Estimates for ideal, clean interfaces

{"compound": "P-31c Ti3O(10-10) on Pna21 BeSiN2(010)", "method": "ML-r²SCAN+rVV10", "remark": "this method failed a lab check: work of separation", "work of separation [J/m²]": 3.8}